Short answer: ML-estimated atomic volume Ω of Rb$_8$C$_4$Cl$_4$O$_{15}$ is 18.28 Å³.

Short answer: ML-estimated Debye temperature of KZnBi is 171 K.

Short answer: ML-estimated bulk modulus of Al$_{0.18}$Fe$_{0.82}$PO$_4$ is 65 GPa.

Short answer: ML-estimated atomic volume Ω of Ni3Bi4(OCl)6 is 17.96 Å³.

Short answer: ML-estimated highest optical phonon frequency of caesium ozonide (CsO$_3$) (P$\bar{1}$, #2) is 1162 cm⁻¹.

Short answer: ML-estimated bulk modulus of LaAl$_{12}$Os$_4$ (Im$\bar{3}$, #204) is 123 GPa.

Short answer: ML-estimated highest optical phonon frequency of TlNiC$_2$ is 1108 cm⁻¹.

Short answer: ML-estimated room-temperature thermal conductivity of Ca$_3$Cr$_2$O$_5$Cl$_2$ is 19.2 W/(m K).

Short answer: ML-estimated Vickers hardness of Li$_6$Mg$_{16}$As$_7$ is 1.85 gigapascals.

Short answer: ML-estimated bulk modulus of Cu$_3$Ir is 193 GPa.

Short answer: ML-estimated band gap energy of Lu$_{0.22}$Ho$_{0.78}$VO$_4$ is 3.7 electron volts.

Short answer: ML-estimated formation enthalpy of H$_3$Sc is -0.52 eV/atom.